At the ML-hybrid DFT (HSE06) level, Fe_Si in Y₂Si₂O₇ (C2/m) (remark: further charges may be stable) shows a (0/-1) CTL above the VBM of 1.65 eV.

According to ML-r2SCAN with HSE06 band edges, N_O in SrSiO₃ (C2/c) (remark: further charges may be stable) has a (0/-1) CTL above the VBM of 2.44 eV.

According to ML-hybrid DFT (HSE06), C_P in CdSnP₁₄ (Pnma) (remark: further charges may be stable) has a (0/-1) CTL above the VBM of 0.52 eV.

At the ML-hybrid DFT (HSE06) level, O_Sb in Ga₃AlSb₄ (P4̄3m) (remark: further charges may be stable) shows a (0/-1) CTL above the VBM of 0.44 eV.

At the ML-r2SCAN+rVV10 with HSE06 band edges level, F vacancy in BeSn3RuF4 (P-43m) (remark: further charges may be stable) shows a (0/-1) CTL above the VBM of 1.51 eV.

At the ML-DFT (r2SCAN) level, Be_Al in Al₂O₃ (R3̄c) (remark: further charges may be stable) shows a (0/-1) CTL above the VBM of 1.77 eV.

According to ML-r2SCAN with HSE06 band edges, Tl on In's site in InAlN2 (I-42d) (remark: further charges may be stable) has a (0/-1) CTL above the VBM of 2.94 eV.

At the ML-r2SCAN+rVV10 with HSE06 band edges level, I_Te in Ca₆CdSiAg₂TeS₈ (P2₁) (remark: further charges may be stable) shows a (0/-1) CTL above the VBM of 1.79 eV.